formula & space group & system & theory & remark & result \\
\hline
SiSeO & #14 & - & ML-r2SCAN+rVV10 & - & bandgap pressure coefficient αP -136 meV/GPa \\
Nb7VN8 & #225 & - & ML-r2SCAN & - & Fermi-level spin polarization magnitude 0.3 % \\
AgZnAlS3 & #122 & - & ML-HSE06 & - & estimated minimum direct energy gap 3.14 eV \\
CsH2AsO4 & P21 & - & ML-r2SCAN & - & phonon free energy at 50 K 121.0 meV/atom \\
AgCoS2 & #33 & Ag_Co defect, in the growth regime where the defect forms most readily & ML-r2SCAN with HSE06 band edges & further charges may be stable & E_form at the VBM (q = 0) 0.74 eV \\
Li3Sc3(BO3)4 & #121 & - & ML-HSE06 & - & index of refraction (n) 1.78 \\
Li3Sc4Ag2Te8 & #11 & - & ML-r2SCAN & - & elastic constant C11 74 GPa \\
BaSr2Co3B6Ru3 & I-4m2 & - & ML-r2SCAN & - & reflectance at 450 nm 40.0 % \\
Ba12CaAu7 & #148 & - & ML-r2SCAN & - & spin-orbit-corrected formation energy per atom -0.55 eV atom⁻¹ \\
YRh4In6 & #121 & - & ML-r2SCAN & - & 700–1350 nm absorption cross section per volume of a sphere in water in the small-particle limit 5.91 μm²/μm³ \\
ZrSiSb21C3 & #6 & - & ML-r2SCAN & probably metallic, and in good metals electrons carry most of the heat & minimum lattice thermal conductivity 0.426 W m⁻¹ K⁻¹ \\
SrIrF6 & #145 & - & ML-r2SCAN & - & bulk modulus −V(∂P/∂V) 32 GPa \\
Cs2FeGeO4 & #36 & - & ML-r2SCAN+U shifted to the HSE06 gap & - & photon energy at which the direct absorption coefficient reaches 10 μm⁻¹ 5.13 eV \\
Ti6Fe5Si & #59 & - & ML-r2SCAN & - & bulk modulus −V(∂P/∂V) 180 GPa \\
GeW(AsO4)2 & C2/m & - & ML-HSE06 & - & estimated minimum direct energy gap 3.11 eV \\
Sn4Rh15Bi & #123 & - & ML-r2SCAN & - & color coordinate L* 84.9 \\